{"compound": "glassy ZnO-SnO2-SiO2-In2O3 (18.8 mol% SnO2, 16.8 mol% SiO2 and 4.7 mol% In2O3, balance ZnO)", "method": "ML-r2SCAN+rVV10", "remark": "a learned potential made the glass", "Young's modulus [GPa]": 99}